Approximate values: calculated results with some random noise added.

Within the approximate HSE06 approximation, the interfacial segregation energy relative to bulk Al0.25Ga0.75As for interfacial Mg occupying Al or Ga lattice sites in the Al0.25Ga0.75As/GaAs(001) heterostructure (1.56×10¹⁴ per cm²) takes the value -0.04 eV.
Question: For interfacial B occupying Ga or In lattice sites in the In0.5Ga0.5P/GaAs(001) heterostructure (1.56×10¹⁴ per cm²), what is the interfacial segregation energy relative to bulk In0.5Ga0.5P in approximate HSE06? Answer: -0.07 eV.
The interfacial segregation energy relative to bulk Si0.75Ge0.25 that approximate r2SCAN assigns to the Si/Si0.75Ge0.25(001) heterostructure with Sb replacing an interfacial Ge or Si atom (0.83×10¹⁴ per cm²) (remark: the alloy is an ordered stand-in) is 0.02 eV.
[approximate r2SCAN] The interfacial segregation energy relative to bulk InP for interfacial C occupying As or P lattice sites in the In0.5Al0.5As/InP(001) heterostructure (0.72×10¹⁴ per cm²) is about -0.25 eV.
The approximate r2SCAN functional places the interfacial segregation energy relative to bulk InP for interfacial Si occupying Al or In lattice sites in the In0.5Al0.5As/InP(001) heterostructure (1.43×10¹⁴ per cm²) at -0.06 eV.
In the case of Mg in place of Al or Ga at the interface of Al0.25Ga0.75As on GaAs(001) (1.56×10¹⁴ per cm²), the interfacial segregation energy relative to bulk GaAs from approximate HSE06 is about 0.1 eV.
Density functional theory with approximate r2SCAN puts the E(impurity at interface) − E(impurity in bulk Ge) for P in place of Ge or Si at the interface of Si0.5Ge0.5 on Ge(001) (1.55×10¹⁴ per cm²) (remark: the alloy is an ordered stand-in) at -0.23 eV.
The entry for Al0.25Ga0.75N on GaN(0001) with F incorporated interstitially at the interface (2.85×10¹⁴ per cm²) records the approximate HSE06 interfacial segregation energy relative to bulk GaN as -0.1 eV.
Approximate r2SCAN predicts the E(impurity at interface) − E(impurity in bulk Ge) for Mg_Ge or Mg_Si at the Ge/Si0.25Ge0.75(001) heterointerface (0.79×10¹⁴ per cm²) (remark: the alloy is an ordered stand-in) to be about 0.1 eV.
Turning to the Si/Si0.75Ge0.25(001) heterostructure with As replacing an interfacial Ge or Si atom (1.66×10¹⁴ per cm²) (remark: the alloy is an ordered stand-in), the approximate r2SCAN E(impurity at interface) − E(impurity in bulk Si) amounts to -0.02 eV.
Q: What is the approximate r2SCAN E(impurity at interface) − E(impurity in bulk Si) for a substitutional Be impurity (Ge or Si site) at the Si0.5Ge0.5-on-Si(110) interface (0.6×10¹⁴ per cm²) (remark: the alloy is an ordered stand-in)? A: about -0.66 eV.
The approximate r2SCAN functional places the interfacial segregation energy relative to bulk GaSb for B incorporated on the Ga sublattice at the InAs-on-GaSb(001) interface (1.33×10¹⁴ per cm²) at about 0.07 eV.
What does approximate HSE06 give for the E(impurity at interface) − E(impurity in bulk Si) of a substitutional Ga impurity (Ge or Si site) at the Si0.5Ge0.5-on-Si(111) interface (1.95×10¹⁴ per cm²) (remark: the alloy is an ordered stand-in)? -0.26 eV.
Property: E(impurity at interface) − E(impurity in bulk Si); system: the Si/Si0.75Ge0.25(001) heterostructure with Al replacing an interfacial Ge or Si atom (1.66×10¹⁴ per cm²) (remark: the alloy is an ordered stand-in); approximate HSE06 value: -0.2 eV.
